tin(II) bromide in Pnma, orthorhombic, bromine vacancy (v_Br) diffusion, ion charge: -1, path: the easiest
functional: ML-HSE06 on a learned potential's paths
migration energy ΔEm: 0.3 eV

PbF2 (110)/CuAlTe2 (110)
functional: ML-r2SCAN+rVV10 with HSE06 band edges
valence band discontinuity ΔEv (positive if higher in PbF2): -3.3 eV

SrGaAl3O7 in Cmm2, Ga and Sr on each other's sites, charge: 0
functional: ML-r2SCAN meta-GGA
formation energy of a close antisite pair: 4.3 eV

1L WS2 contacted by VS2
functional: ML-r2SCAN+rVV10
unrelaxed separation energy per unit area: 0.3 J/m2